Surrogate-model predictions

[surrogate HSE06] monoclinic HfO2 (P21/c), I_O-Na_i pair (remark: shallow levels aren't counted): +4/+2 thermodynamic level (from VBM) = 0.95 eV